Machine-learning estimates, not calculations

Crystal  Case  Method  Result
β-Si3N4  Mn on the Si site paired with Sn substituting for Si  ML-HSE06  reaction energy gain for Mn_Si(-2) + Sn_Si(-2) → Mn_Si–Sn_Si(-4) -1.36 eV
wurtzite AlN  Fe at a site normally held by Al paired with one Hf atom in place of a host Al atom at nearest-neighbour distance  ML-HSE06  complex binding energy, Fe_Al(-1) + Hf_Al(0) → Fe_Al–Hf_Al(-1) 0.7 eV
hexagonal GeO2  interstitial Cr next to interstitial Li  ML-predicted HSE06  binding energy (positive if they attract) (between neutral defects) 1.54 eV
baddeleyite (ZrO2)  Na on the Zr site beside an Al_Zr substitution  estimated HSE06  binding energy (Fermi level at the host's own trapped hole's level) 0.36 eV